Properties predicted by machine learning for possibly hypothetical materials.

At the ML-RPBE level, the (1 1 0) face of CaTh3As4 (Pm-3m) shows an adsorption energy of H by RPBE of -0.07 eV. At the ML-r²SCAN level, the (21-30) face of Zr2P2Po (P63/mmc) shows an adsorption energy of S by r2SCAN of -1.49 eV. At the ML model of the study of adsorption in HSE06 (starting from r²SCAN's structures) level, the (001) surface of SrRhPdBi2 (P21/m) shows an adsorption energy of O by HSE06 of 0.35 eV. At the ML-r²SCAN level, the (0 0 1) face of Sm4InRh3 (Pmm2) shows an adsorption energy of OOH by r2SCAN of 1.72 eV. According to ML-RPBE, the (1 0 0) face of Mg3InCu8 (Im-3m) has an adsorption energy of CO by RPBE of -0.65 eV. At the ML model of the study of adsorption in HSE06 (starting from r²SCAN's structures) level, the (1 1 2) face of Pr2MnSi2NiGe2 (Cmcm) shows an adsorption energy of H by HSE06 of -0.56 eV. At the ML model of the study of adsorption in HSE06 (starting from r²SCAN+rVV10's structures) level, the (1 1 1) face of Mg6In2N (P4/mmm) shows an adsorption energy of O by HSE06 of -1.68 eV. At the ML-RPBE level, the (0 1 0) face of Cu2V2Si5O13 (P-1) shows an adsorption energy of H by RPBE of 0.41 eV. According to ML-r²SCAN, the (1 0 0) face of Sr3PdBi3 (C2/m) has an adsorption energy of F by r2SCAN of -2.18 eV. According to an ML model of the study of adsorption in HSE06+D4 (starting from r²SCAN's structures), the (001) surface of Mn2IrPd2Be (I4) has an adsorption energy of OH by HSE06+D4 of -0.53 eV. At the ML-RPBE level, the (1 1 0) face of MgMn3Al8O16 (P-4m2) shows an adsorption energy of H by RPBE of 0.44 eV. At the ML model of the study of adsorption in HSE06+D4 (starting from r²SCAN+rVV10's structures) level, the (010) surface of CdBa2Te3 (Cc) shows an adsorption energy of O by HSE06+D4 of 1.28 eV. At the ML-RPBE level, the (1 1 0) face of Ca3Ni20Si6 (Fm-3m) shows an adsorption energy of H by RPBE of -0.76 eV. According to an ML model of the study of adsorption in HSE06+D4 (starting from r²SCAN's structures), the (111) surface of LaRu2B2 (Fddd) has an adsorption energy of H by HSE06+D4 of -1.05 eV. According to ML-RPBE, the (1 1 1) face of Rh3Ga7 (Im-3m) has an adsorption energy of O by RPBE of 0.20 eV. According to ML-RPBE, the (0001) face of Zr4ZnAlN2 (P-6m2) has an adsorption energy of O by RPBE of -3.22 eV. At the ML-RPBE level, the (01-12) face of Mn11Ta4O21 (P3) shows an adsorption energy of OOH by RPBE of 2.97 eV. At the ML-r²SCAN level, the (1 0 -1) face of PbPuV2O8 (C2/m) shows an adsorption energy of CO by r2SCAN of -0.22 eV. According to ML-BEEF-vdW, on RPBE's structures, the (1 0 3) face of K6MgAu8 (Immm) has an adsorption energy of CO by BEEF-vdW of -0.44 eV. According to ML-RPBE, the (0001) face of Ir3Sc (P63/mmc) has an adsorption energy of CO by RPBE of -2.13 eV. According to an ML model of the study of adsorption in HSE06+D4 (starting from r²SCAN's structures), the (1 0 1) face of Rh2GaBi (P4/nmm) has an adsorption energy of H by HSE06+D4 of -0.47 eV. At the ML-RPBE level, the (001) surface of GaCu6Au6 (Immm) shows an adsorption energy of O by RPBE of 1.43 eV. According to ML-RPBE, the (0001) face of Mo2Ga2C (P63/mmc) has an adsorption energy of H by RPBE of -0.42 eV. According to ML-RPBE, the (1 1 1) face of Au3GaO6 (Ia-3) has an adsorption energy of H by RPBE of -1.43 eV.